Surrogate-model predictions

Calculations on a TiAl₃(001)/Ta₂B(101) stack with ML-r²SCAN+rVV10 yield a work of separation W_sep of 4.18 J/m^2.
With ML-r²SCAN+rVV10, we obtain for P-6m2 WC(11-20) on R-3c InF3(01-12) (remark: this method failed a lab check: work of separation) a work of separation W_sep of 2.02 J/m^2.
Calculations on Pm-3m TmAu(100) on Fm-3m Co2MnGe(100) with ML-r²SCAN+rVV10 yield a work of separation W_sep of 3.8 J/m^2.
Calculations on a Rh(001) coating on Sr-ended SrMoO₃(001) with ML-r²SCAN+rVV10 (remark: this method has passed no lab check, and failed one on pairs that react) yield a work of separation W_sep of 1.66 J/m^2.
Calculations on a Mo(100)/TaN(112̄0) [P6̄2m] stack with ML-r²SCAN+rVV10 yield a work of separation W_sep of 3.91 J/m^2.
With ML-r²SCAN+rVV10, we obtain for a Pd₄Se(001)/YB₁₂(100) stack a work of separation W_sep of 3.7 J/m^2.
With ML-r²SCAN+rVV10, we obtain for a ZrSi(010)/Ta₂O₅(110) stack (remark: this method failed a lab check: work of separation) a work of separation W_sep of 1.01 J/m^2.
Calculations on a ZrMo₂(110)/Y₂O₃(110) stack with ML-r²SCAN+rVV10 (remark: this method failed a lab check: work of separation) yield a work of separation W_sep of 2.2 J/m^2.
Calculations on Pm-3m TaIr3(110) on Pm-3m SrTl(111) with ML-r²SCAN+rVV10 yield a work of separation W_sep of 3.01 J/m^2.
Calculations on P-3m1 Nd2O2Se(0001) on Pnma LaYO3(110) with ML-r²SCAN+rVV10 yield a work of separation W_sep of 1.16 J/m^2.
Calculations on a Hf₂N₂S(0001)/CaZn₂As₂(0001) stack with ML-r²SCAN+rVV10 yield a work of separation W_sep of 0.74 J/m^2.
Calculations on a CaMoO₄(101)/BaSe(100) stack with ML-r²SCAN+rVV10 yield a work of separation W_sep of 0.71 J/m^2.
With ML-r²SCAN+rVV10, we obtain for F-43m AlAs(110) on I4mm Pb2ZrTiO6(110) [perovskite (100)] a work of separation W_sep of 1.23 J/m^2.
Calculations on Fm-3m Fe3Al(100) on Pm-3m Ca3PN(100) with ML-r²SCAN+rVV10 (remark: this method failed a lab check: work of separation) yield a work of separation W_sep of 1.86 J/m^2.
With ML-r²SCAN+rVV10, we obtain for a TbMg(110)/hexagonal Co(0001) stack a work of separation W_sep of 3.2 J/m^2.
With ML-r²SCAN+rVV10, we obtain for I4/mmm CaO2(001) on R-3m BaGeF6(10-10) a work of separation W_sep of 0.36 J/m^2.
With ML-r²SCAN+rVV10, we obtain for a NbAs(101)/PtS(100) stack (remark: this method failed a lab check: work of separation) a work of separation W_sep of 2.33 J/m^2.
Calculations on P21/m ZrTe3(001) on P63/mmc Cd(0001) with ML-r²SCAN+rVV10 yield a work of separation W_sep of 0.58 J/m^2.
Calculations on Fm-3m Co2MnSi(111) on P6/mmm ThNi2(0001) with ML-r²SCAN+rVV10 yield a work of separation W_sep of 5.08 J/m^2.
With ML-r²SCAN+rVV10, we obtain for an InAs(111)A/hexagonal CdSe(0001)B stack a work of separation W_sep of 1.51 J/m^2.
Calculations on a Rh(111) coating on Al-ended Ti₃AlC₂(0001) with ML-r²SCAN+rVV10 (remark: this method has passed no lab check, and failed one on pairs that react) yield a work of separation W_sep of 4.95 J/m^2.
With ML-r²SCAN+rVV10, we obtain for a NiSb₂(010)/LiGa(110) stack a work of separation W_sep of 1.24 J/m^2.
With ML-r²SCAN+rVV10, we obtain for a TaIr₃(111)/TaO₂(100) stack a work of separation W_sep of 3.08 J/m^2.
With ML-r²SCAN+rVV10, we obtain for a LaCuO₃(011̄2)/LiZn(100) stack a work of separation W_sep of 4.1 J/m^2.
With ML-r²SCAN+rVV10, we obtain for a NbAs(103)/YbHg(100) stack a work of separation W_sep of 2.32 J/m^2.
With ML-r²SCAN+rVV10, we obtain for a ScPdSb(100)/SrTiO₃(100) stack a work of separation W_sep of 1.22 J/m^2.
Calculations on a LaCd(111)/PrHg(110) stack with ML-r²SCAN+rVV10 yield a work of separation W_sep of 1.67 J/m^2.
Calculations on a Rb₂PtCl₆(111)/rhombohedral InSe(0001) stack with ML-r²SCAN+rVV10 yield a work of separation W_sep of 0.24 J/m^2.
With ML-r²SCAN+rVV10, we obtain for a PrMg₂(111)/TaB(010) stack a work of separation W_sep of 3.43 J/m^2.
Calculations on a CuGaTe₂(103)/MgMoN₂(101̄0) stack with ML-r²SCAN+rVV10 yield a work of separation W_sep of 1.32 J/m^2.
With ML-r²SCAN+rVV10, we obtain for a NbO(100)/Pb₂ZrTiO₆(110) [perovskite (100)] stack (remark: this method failed a lab check: work of separation) a work of separation W_sep of 3.65 J/m^2.
Calculations on a VH₂(111)/BaAg₂(011) stack with ML-r²SCAN+rVV10 yield a work of separation W_sep of 1.16 J/m^2.